{"formula": "Pd", "sg": "Fm-3m", "case": "dilute Zr solute", "xc": "ML-r²SCAN", "ΔH_sol (elemental solute reference) [eV]": -3.67}
{"formula": "BaCaCuSb6Rh", "sg": "Cmcm", "xc": "ML-r²SCAN+rVV10", "rigidity modulus [GPa]": 24.9}
{"formula": "Si(001)–PdSn interface, with Se segregated at the interface", "xc": "ML-r²SCAN with HSE06 band edges", "remark": "this method failed a lab check", "electron injection barrier [eV]": 0.48}
{"formula": "Ag2MgGeO4", "sg": "I-4", "case": "S on O's site", "xc": "ML-DD-RSH-CAM", "remark": "further charges may be stable", "transition level ε(0/-) measured from the VBM [eV]": 3.39}
{"formula": "monoclinic VBa₂SbO₆", "sg": "P2₁/c, No. 14", "case": "neutral vanadium-site vacancy, V-rich regime", "xc": "ML-r²SCAN+U", "ΔEf [eV]": 5.47}
{"formula": "TlRaF3", "sg": "Pm-3m", "xc": "ML-r²SCAN", "ΔHf [eV/atom]": -3.15}
{"formula": "Zr3Co4Si4", "sg": "P-31m", "xc": "ML-r²SCAN", "rigidity modulus [GPa]": 106}
{"formula": "monoclinic BiYB₂O₆", "sg": "C2, No. 5", "case": "(221̄) face", "xc": "ML-r²SCAN", "surface energy γ [J m-2]": 0.81}
{"formula": "NaPd3Ge2", "sg": "P6/mmm", "xc": "ML-r²SCAN", "ΔHf [eV/atom]": -0.45}
{"formula": "monoclinic Sn₂InCu₂", "sg": "C2/c, No. 15", "xc": "ML-r²SCAN", "estimated band gap [eV]": 0.00}
{"formula": "Li(110)–Ta₂O₅(100) interface", "xc": "ML-r²SCAN+rVV10 with HSE06 band edges", "electron injection barrier [eV]": 0.41}
{"formula": "monoclinic Sn₃Ba₂O₈", "sg": "C2/m, No. 12", "xc": "ML-r²SCANh", "remark": "without LO-TO splitting", "ω_max(Γ) [1/cm]": 629}
{"formula": "monoclinic Tl₂ZnAg₂S₅", "sg": "Cm, No. 8", "xc": "ML-r²SCAN", "directionally averaged lattice thermal conductivity κl at 300 K for a monoisotopic composition (Peierls–Boltzmann equation, r2SCAN) [W/(m·K)]": 1.04}
{"formula": "Sr₀.₅Ca₀.₅TiO₃/Na₀.₅Ag₀.₅TaO₃ heterojunction on CaZr₀.₇₅Ti₀.₂₅O₃(001)", "xc": "an ML model of a dielectric-dependent hybrid + spin-orbit coupling", "remark": "this method failed a lab check", "conduction band offset of Na₀.₅Ag₀.₅TaO₃ with respect to Sr₀.₅Ca₀.₅TiO₃ [eV]": 0.19}
{"formula": "ZnTe/In0.4375Al0.5625As on Al0.9375Ga0.0625Sb(001)", "xc": "ML-HSE06 + spin-orbit coupling", "remark": "this method failed a lab check", "conduction band offset of In₀.₄₃₇₅Al₀.₅₆₂₅As with respect to ZnTe [eV]": -0.85}
{"formula": "monoclinic TaAcO₄", "sg": "P2/m, No. 10", "xc": "ML-r²SCAN", "εs": 34.2}